# Learned estimates of DFT results (not calculations)

[ML-r²SCAN+rVV10] AgGaSi2P4 (space group Pc): average electron effective mass = 0.4 m_e
[ML-r²SCAN] lanthanum orthotellurate (space group P2/c): average electron effective mass = 0.9 m_e